All values below are estimates from a machine-learned model of what the named method would give, not calculations or measurements. Some random noise has been added.

Based on ML-predicted DFT-HSE06, the E_bind (> 0 is attractive) for neutral pair from neutral constituents for a pair made of a S interstitial defect and an As substitutional on P in GaP is estimated at about 0.3 eV.
Turning to the bismuth-tungsten pair (Bi_Ge–W_i) in rutile GeO2, the ML-predicted DFT-HSE06 binding energy (positive if they attract) (between neutral defects) amounts to about 0.7 eV.
Entry for an indium atom occupying a gallium lattice site paired with a fluorine atom occupying a nitrogen lattice site in wurtzite GaN: ML-predicted DFT-HSE06 binding energy (positive if they attract) (between neutral defects) = 0.6 eV.
The table lists the ML-predicted DFT-HSE06 binding energy (neutral pair from neutral constituents, positive if bound) for the C interstitial neighboring a S monovacancy in 2H-MoS2 as 2.6 eV.
Property: complex binding energy for neutral defects (positive means attraction); system: the vacancy-nickel pair (V_{Zn}–Niᵢ) in zinc telluride (ZnTe) (F4̄3m, No. 216); ML-predicted DFT-HSE06 value: about 3.49 eV.
Evaluating the binding energy of the complex for neutral defects (isolated defects minus complex) for the aluminum-cobalt pair (Al_{W}–Co_{W}) in 2H-WS2 with ML-predicted DFT-HSE06 gives about 0.71 eV.
We consider the Ta-Cd pair (Ta(i)–Cd(Ce)) in ceria (CeO2), for which the ML-predicted DFT-HSE06 binding energy (positive if they attract) (between neutral defects) is about 3.4 eV.
For a H_O-P_O pair in bixbyite indium(III) oxide (Ia-3), the pairing energy (neutral defects, isolated defects minus complex) at the ML-predicted DFT-HSE06 level of theory is about -0.24 eV.
Evaluating the binding energy (positive if they attract) (between neutral defects) for the Ag-Mn pair ($\mathrm{Ag_{i}}$–$\mathrm{Mn_{i}}$) in cubic CaF$_{2}$ with ML-predicted DFT-HSE06 gives about 0.2 eV.
What does ML-predicted DFT-HSE06 give for the E<sub>b</sub> (neutral pair from neutral constituents, positive = bound) of C on F's site next to interstitial Hf in CaF2 (Fm-3m)? 6.2 eV.
We consider As on O's site next to N on O's site in wurtzite ZnO (P63mc), for which the ML-predicted DFT-HSE06 E$_b$ for neutral defects (isolated defects minus complex) is 0.4 eV.
Next is a tantalum substitutional on silicon next to an interstitial chlorine atom in zinc-blende silicon carbide, where ML-predicted DFT-HSE06 puts the binding energy (neutral pair from neutral constituents, isolated defects minus complex) at 2.1 eV.
In the ML-predicted DFT-HSE06 description of the complex formed by indium incorporated on the hafnium sublattice and phosphorus incorporated on the oxygen sublattice in m-hafnium oxide, the E_bind for neutral defects (positive = bound) is 1.90 eV.
For the neutral binding energy (referenced to the two isolated neutral defects, positive if pairing is favoured) for monolayer WSe$_2$ with Na occupying one W site sitting right next to the Na_W substitutional defect, the ML-predicted DFT-HSE06 value is 0.6 eV.
The ML-predicted DFT-HSE06 number for the Eb (neutral defects, energy cost of separating the pair) of a Hf interstitial complexed with a Zr interstitial in CuAu-type InGaAs2 (chemically ordered alloy) is about 0.5 eV.
ML-predicted DFT-HSE06 | Cr<sub>i</sub>-Co<sub>i</sub> in anatase TiO<sub>2</sub> | association energy for neutral defects (positive = bound) | 0.39 eV
Method: ML-predicted DFT-HSE06; property: binding energy (positive if they attract) (between neutral defects); structure: the Na_i-As_B complex in hexagonal BN; value: 2.2 eV.
